Approximate values from a learned model for real and hypothetical materials:

BaZnF<sub>4</sub>(110)/Ge(111) stack, lattice match 2 / ML-r2SCAN+rVV10 (remark: this method failed a lab check) / interface separation energy 0.86 J m⁻²
AlGaAs<sub>2</sub>(100) [zincblende (110)]/LaZn(110) stack / ML-r2SCAN+rVV10 (remark: this method failed a lab check) / interface separation energy 2.02 J m⁻²
Ag(100)/SrCuAs(10-10) stack / ML-r2SCAN+rVV10 (remark: this method failed a lab check) / interface separation energy 1.27 J m⁻²
SiGe(110)/trigonal Pr<sub>2</sub>O<sub>3</sub>(0001) stack / ML-r2SCAN+rVV10 (remark: this method failed a lab check) / interface separation energy 1.45 J m⁻²
Tl(10-10)/TiAlN<sub>2</sub>(001) [rock salt (100)] stack / ML-r2SCAN+rVV10 (remark: this method failed a lab check) / interface separation energy 1.12 J m⁻²
Pt<sub>5</sub>Se<sub>4</sub>(001)/YBO<sub>3</sub>(100) stack / ML-r2SCAN+rVV10 (remark: this method failed a lab check) / interface separation energy 0.78 J m⁻²
MnIr(101)/RbHoSe<sub>2</sub>(10-14) stack / ML-r2SCAN+rVV10 (remark: this method failed a lab check) / interface separation energy 1.30 J m⁻²
F-43m GaN(100) on Pnnm FeSe2(010), fit 2 / ML-r2SCAN+rVV10 (remark: this method failed a lab check) / interface separation energy 2.34 J m⁻²
Pt(110)/ThOS(001) stack / ML-r2SCAN+rVV10 (remark: this method failed a lab check) / interface separation energy 2.11 J m⁻²
WSe<sub>2</sub>(0001)/Cu(111) stack, lattice match 3 / ML-r2SCAN+rVV10 (remark: this method failed a lab check) / interface separation energy 0.93 J m⁻²
P-4m2 AlInAs2(112) [zincblende (110)] on I41/a SrAu2O4(112) / ML-r2SCAN+rVV10 (remark: this method failed a lab check) / interface separation energy 2.69 J m⁻²
MgO(100)/ZnSe(111)A stack / ML-r2SCAN+rVV10 (remark: this method failed a lab check) / interface separation energy 0.66 J m⁻²
IrO<sub>2</sub>(100)/LuVO<sub>4</sub>(110) stack / ML-r2SCAN+rVV10 (remark: this method failed a lab check) / interface separation energy 2.09 J m⁻²
TaC(100)/Cu(110) stack, lattice match 3 / ML-r2SCAN+rVV10 (remark: this method failed a lab check) / interface separation energy 2.33 J m⁻²
Im-3m Mo(100) on P4mm PbTiO3(100) / ML-r2SCAN+rVV10 (remark: this method failed a lab check) / interface separation energy 2.83 J m⁻²
Fm-3m Au(100) on Cmcm NiB(010), fit 2 / ML-r2SCAN+rVV10 (remark: this method failed a lab check) / interface separation energy 2.44 J m⁻²
cubic CuI(110)/RhF<sub>3</sub>(10-14) stack / ML-r2SCAN+rVV10 (remark: this method failed a lab check) / interface separation energy 1.31 J m⁻²
SrHfO<sub>3</sub>(001)/TaON(100) stack / ML-r2SCAN+rVV10 (remark: this method failed a lab check) / interface separation energy 2.61 J m⁻²
I41/a HfGeO4(001) on I-42d SiO2(100) / ML-r2SCAN+rVV10 (remark: this method failed a lab check) / interface separation energy 2.55 J m⁻²
Fm-3m PbTe(110) on F-43m GaAs(100) / ML-r2SCAN+rVV10 (remark: this method failed a lab check) / interface separation energy 0.67 J m⁻²
C2/m AlNbO4(110) on R-3m Ca2PI(0001) / ML-r2SCAN+rVV10 (remark: this method failed a lab check) / interface separation energy 0.22 J m⁻²
hexagonal MoTe<sub>2</sub>(0001)/BaS(100) stack / ML-r2SCAN+rVV10 (remark: this method failed a lab check) / interface separation energy 0.34 J m⁻²
AlTi<sub>4</sub>N<sub>3</sub>(0001)/cubic SrZrO<sub>3</sub>(100) stack, lattice match 2 / ML-r2SCAN+rVV10 (remark: this method failed a lab check) / interface separation energy 2.07 J m⁻²
SiTe<sub>2</sub>(01-11)/monoclinic Ga<sub>2</sub>O<sub>3</sub>(100) stack / ML-r2SCAN+rVV10 (remark: this method failed a lab check) / interface separation energy 0.31 J m⁻²
AgCl(100)/InS(010) stack / ML-r2SCAN+rVV10 (remark: this method failed a lab check) / interface separation energy 0.76 J m⁻²
Bi(01-12)/cubic ZnS(110) stack / ML-r2SCAN+rVV10 (remark: this method failed a lab check) / interface separation energy 0.32 J m⁻²
ThGe(100)/CaZrO<sub>3</sub>(010) stack / ML-r2SCAN+rVV10 (remark: this method failed a lab check) / interface separation energy 1.60 J m⁻²
Pm-3n Mo3Ge(100) on F-43m AlSb(110) / ML-r2SCAN+rVV10 (remark: this method failed a lab check) / interface separation energy 2.31 J m⁻²
TaN(10-10) (P-6m2)/MgF<sub>2</sub>(100) stack, lattice match 2 / ML-r2SCAN+rVV10 (remark: this method failed a lab check) / interface separation energy 0.78 J m⁻²
FePt(101)/CuPN<sub>2</sub>(100) stack / ML-r2SCAN+rVV10 (remark: this method failed a lab check) / interface separation energy 2.72 J m⁻²
YF<sub>3</sub>(010)/Bi<sub>2</sub>O<sub>2</sub>Se(112) stack / ML-r2SCAN+rVV10 (remark: this method failed a lab check) / interface separation energy 0.39 J m⁻²
Fm-3m Pt(111) on P63/mmc Ta3AlC2(0001) / ML-r2SCAN+rVV10 (remark: this method failed a lab check) / interface separation energy 6.20 J m⁻²